Estimates, from a fitted model

Columns: ML-estimated highest phonon frequency [cm⁻¹]; ML-estimated Debye temperature [K]; ML-estimated Young modulus [GPa]
Pb<sub>7</sub>Ag<sub>3</sub>Cs<sub>2</sub>Br<sub>15</sub>Cl<sub>4</sub> = 186, 123, 22
CaIr<sub>0.28</sub>Pt<sub>0.72</sub>O<sub>3</sub> = 672, 372, 160
GaDyTb<sub>4</sub>O<sub>9</sub> = 680, 407, 170
LaAgSe<sub>2</sub> = 174, 215, 63
Bi<sub>2</sub>Se<sub>1.99</sub>Te<sub>1.01</sub> = 160, 174, 52
Co0.96Ta2.4Nb0.6S6 = 425, 317, 150
Ir<sub>2</sub>CoO<sub>4</sub> = 647, 345, 160
Sr<sub>2</sub>Cr<sub>0.1</sub>Re<sub>1.9</sub>O<sub>6</sub> = 750, 414, 190